At the ML-HSE06 + SOC level, the interface of Ge0.03125Si0.96875 with Si0.03125Ge0.84375Sn0.125 grown on Si0.75Ge0.25(001) (remark: this method failed a lab check) shows an Ec(Si0.03125Ge0.84375Sn0.125) - Ec(Si0.96875Ge0.03125) of 0.38 eV.
According to ML-r²SCAN+rVV10, amorphous Hf0.52Sc0.24La0.19Ta0.05O1.81 (remark: a learned potential made the glass) has a density (d) of 7.59 g/cc.
At the ML-HSE06 + SOC level, In0.6875Ga0.3125As0.8125P0.1875/Cd0.1875Mg0.8125S0.125Se0.875 on In0.375Al0.625As(001) (remark: this method failed a lab check) shows an Ev(In0.6875Ga0.3125As0.8125P0.1875) - Ev(Cd0.1875Mg0.8125S0.125Se0.875) of 1.58 eV.
According to ML-r2SCAN meta-GGA, BiPd2Ti (110) in I4_1/amd, #141 has a WF of 4.31 eV.
According to ML-r²SCAN+rVV10, Po2Te6H7Br2O in P1, #1 has a conduction-band effective mass of 0.43 m0.
At the ML-r²SCAN+D3 level, amorphous Te0.36Se0.34Ga0.2Si0.1 (remark: a learned potential made the glass) shows an energy of formation of -0.27 eV per atom.
At the ML-HSE06 + SOC level, the interface of Zn0.25Cd0.5Mg0.25S with Mg0.8125Hg0.1875S grown on Si0.75Ge0.25(110) (remark: this method failed a lab check) shows an Ec(Hg0.1875Mg0.8125S) - Ec(Zn0.25Cd0.5Mg0.25S) of 0.10 eV.
According to ML-r²SCAN with HSE06's shift, amorphous Pd54La16Si15Ti15 oxide (remark: a learned potential made the glass; this method failed a lab check) has a predicted band gap energy by the Tauc method of 3.52 eV.